glassy Al0.71La0.24Sr0.05O1.48; ML-r²SCAN+rVV10 (remark: a learned potential made the glass); formation energy -3.38 eV/atom
amorphous Fe83P9W8; ML-r2SCAN (remark: a learned potential made the glass); formation energy 0.08 eV/atom
a-Pd0.92Si0.08; ML-r2SCAN (remark: a learned potential made the glass); formation energy -0.18 eV/atom
glassy Ta0.85Zr0.15O2.43; ML-r²SCAN+rVV10 (remark: a learned potential made the glass); formation energy -3.11 eV/atom
glassy Al0.92Ge0.08O1.54; ML-r²SCAN+rVV10 (remark: a learned potential made the glass); formation energy -3.08 eV/atom
glassy Sn0.08Sb0.15Se0.77; ML-r²SCAN+rVV10 (remark: a learned potential made the glass); formation energy -0.09 eV/atom
glassy Mg0.21Te0.06Se0.73; ML-r²SCAN+rVV10 (remark: a learned potential made the glass); formation energy -0.36 eV/atom
glassy aluminum zirconium oxynitride (Zr/(Al+Zr) = 0.21, N/(N+O) = 0.41); ML-r²SCAN+rVV10 (remark: a learned potential made the glass); formation energy -2.47 eV/atom
amorphous W67B14N12Hf7; ML-r2SCAN (remark: a learned potential made the glass); formation energy 0.06 eV/atom
glassy Te0.61La0.3B0.09O1.8; ML-r²SCAN+rVV10 (remark: a learned potential made the glass); formation energy -2.00 eV/atom
glassy Ba0.58La0.22Si0.2O1.31; ML-r²SCAN+rVV10 (remark: a learned potential made the glass); formation energy -3.24 eV/atom
glassy Si0.76P0.15B0.09O2.03; ML-r²SCAN+rVV10 (remark: a learned potential made the glass); formation energy -2.82 eV/atom
amorphous Te15Se85; ML-r²SCAN+rVV10 (remark: a learned potential made the glass); formation energy 0.10 eV/atom
glassy carbon-hydrogen (55 at.% C and 45 at.% H, 2.788 g/cc); ML-r²SCAN+rVV10 (remark: a learned potential made the glass); formation energy 0.28 eV/atom
amorphous Ca37Mo31Mg27Ga5 oxide; ML-r²SCAN+rVV10 (remark: a learned potential made the glass); formation energy -2.78 eV/atom
glassy silicon niobium oxynitride (Nb/(Si+Nb) = 0.37, N/(N+O) = 0.73); ML-r²SCAN+rVV10 (remark: a learned potential made the glass); formation energy -1.53 eV/atom